Estimated by a model fitted to DFT

| compound | theory | remark | result |
|---|---|---|---|
| ruthenium diphosphide (101)/orthorhombic strontium zirconate (010) junction | ML-estimated r2SCAN+rVV10 | - | work of interfacial separation 1.66 J/m^2 |
| palladium(001)/calcium tungstate (112) interface | ML-estimated r2SCAN+rVV10 | this method failed a lab check: a work of adhesion's change between two substrates | work of separation (WoS) 0.87 J/m^2 |
| P63mc PbI2(0001) on R-3m NaLuS2(0001) | ML-estimated r2SCAN+rVV10 | - | work of interfacial separation 0.26 J/m^2 |
| Pm-3m PrMg(110) on Pnma NiGe(101) | ML-estimated r2SCAN+rVV10 | - | work of interfacial separation 2.68 J/m^2 |
| I4/mcm Mo5Si3(110) on P-4m2 Ga2AsP(100) [zincblende (110)] | ML-estimated r2SCAN+rVV10 | this method failed a lab check: work of separation | work of interfacial separation 2.16 J/m^2 |
| indium(101)/La$_2$Pd$_2$O$_5$(110) junction | ML-estimated r2SCAN+rVV10 | this method failed a lab check: work of separation | work of interfacial separation 1.23 J/m^2 |
| Hf$_5$Ge$_3$(10-10)/cobalt sulfarsenide (010) junction | ML-estimated r2SCAN+rVV10 | this method failed a lab check: work of separation | work of interfacial separation 3.12 J/m^2 |
| niobium tetratelluride (100)/strontium nitride bromide (0001) junction | ML-estimated r2SCAN+rVV10 | this method failed a lab check: work of separation | work of interfacial separation 0.21 J/m^2 |
| molybdenum monocarbide (11-20)/tetragonal yttrium disilicide (103) junction | ML-estimated r2SCAN+rVV10 | - | work of interfacial separation 3.03 J/m^2 |
| zinc chloride (100)/CaPtO$_3$(010) junction | ML-estimated r2SCAN+rVV10 | - | work of interfacial separation 2.26 J/m^2 |
| Ta$_6$S(100)/aluminum phosphide (110) junction | ML-estimated r2SCAN+rVV10 | this method failed a lab check: work of separation | work of interfacial separation 2.28 J/m^2 |
| SrMg(110)/copper zinc silicon sulfide (010) junction | ML-estimated r2SCAN+rVV10 | this method failed a lab check: work of separation | work of interfacial separation 0.96 J/m^2 |
| Pm-3m LuMg(100) on P4/nmm WO3(001) | ML-estimated r2SCAN+rVV10 | this method failed a lab check: work of separation | work of interfacial separation 4.5 J/m^2 |
| Sn(100) on Ca-ended CaTiO3(010) (orthorhombic perovskite structure) | ML-estimated r2SCAN+rVV10 | this method failed a lab check: a work of adhesion's change between two substrates | work of separation (WoS) 0.53 J/m^2 |
| Sr(001) on TaN-ended TaN(0001) (ε-TaN structure) | ML-estimated r2SCAN+rVV10 | this method has passed no lab check, and failed one on pairs that react | work of separation (WoS) 2.48 J/m^2 |
| vanadium diboride (10-11)/Sc$_5$Ge$_3$(10-10) junction | ML-estimated r2SCAN+rVV10 | - | work of interfacial separation 3.6 J/m^2 |
| Zr$_3$O(10-11)/LaZn$_5$(10-10) junction | ML-estimated r2SCAN+rVV10 | - | work of interfacial separation 2.85 J/m^2 |
| rhodium(111)/cadmium diarsenide (100) junction | ML-estimated r2SCAN+rVV10 | this method failed a lab check: work of separation | work of interfacial separation 2.24 J/m^2 |
| body-centered cubic tungsten(110)/RbNdSe$_2$(10-11) junction | ML-estimated r2SCAN+rVV10 | this method failed a lab check: work of separation | work of interfacial separation 1.19 J/m^2 |
| titanium dioxide (112) (I4$_1$/amd)/potassium fluoride (100) junction | ML-estimated r2SCAN+rVV10 | - | work of interfacial separation 0.38 J/m^2 |
| palladium(111)/Sb$_2$Te$_2$Se(0001) junction | ML-estimated r2SCAN+rVV10 | this method failed a lab check: work of separation | work of interfacial separation 1.57 J/m^2 |
| silicon carbide (110) (F-43m)/Ba$_2$BiSbO$_6$(11-20) junction | ML-estimated r2SCAN+rVV10 | - | work of interfacial separation 2.08 J/m^2 |
| Ba$_2$ZnN$_2$(001)/silver bromide (110) junction | ML-estimated r2SCAN+rVV10 | - | work of interfacial separation 0.84 J/m^2 |
| Ca$_3$Ti$_2$O$_7$(100)/zinc oxide (11-20) junction | ML-estimated r2SCAN+rVV10 | - | work of interfacial separation 2.15 J/m^2 |
| hexagonal carbon(0001)/lanthanum oxysulfide (01-11) junction | ML-estimated r2SCAN+rVV10 | this method failed a lab check: work of separation | work of interfacial separation 0.3 J/m^2 |
| Pm-3m VRh3(111) on I4/mmm WSi2(001) | ML-estimated r2SCAN+rVV10 | - | work of interfacial separation 4.83 J/m^2 |
| Fd-3m Ge(100) on P4/nmm Ba2OTe(001) | ML-estimated r2SCAN+rVV10 | - | work of interfacial separation 0.54 J/m^2 |
| P21/c MoO2(10-1) on Fm-3m Mg2Sn(111) | ML-estimated r2SCAN+rVV10 | this method failed a lab check: work of separation | work of interfacial separation 1.42 J/m^2 |
| niobium tetratelluride (100)/osmium(0001) junction | ML-estimated r2SCAN+rVV10 | - | work of interfacial separation 1.67 J/m^2 |
| hafnium diboride (0001)/Cr$_5$B$_3$(101) junction | ML-estimated r2SCAN+rVV10 | - | work of interfacial separation 5.84 J/m^2 |
| Fm-3m K2SiF6(111) on R-3c TeO3(0001) | ML-estimated r2SCAN+rVV10 | - | work of interfacial separation 0.35 J/m^2 |
| lithium iodide (110)/potassium bismuth sulfide (10-14) junction | ML-estimated r2SCAN+rVV10 | - | work of interfacial separation 0.33 J/m^2 |